# Properties predicted by machine learning (not simulated directly)

Task: estimate the ML-r2SCAN with hybrid band edges result for amorphous Si0.9Al0.1O1.95 on GaP (remark: a learned potential made the glass; this method failed a lab check).
Answer: electron barrier height 3.38 eV

Q: What does ML-r2SCAN with hybrid band edges give for the a-Zr0.6Y0.4O1.8/InP insulator-semiconductor interface (remark: a learned potential made the glass; this method failed a lab check)?
A: The electron barrier height is 2.31 eV.

Q: What does ML-r2SCAN with hybrid band edges give for amorphous Nb0.8La0.2O2.3 on 4H-SiC (remark: a learned potential made the glass; this method failed a lab check)?
A: The electron barrier height is -0.15 eV.

Q: What does ML-r2SCAN with hybrid band edges give for amorphous Si0.9P0.1O2.05 on GaN (remark: a learned potential made the glass; this method failed a lab check)?
A: The electron barrier height is 4.03 eV.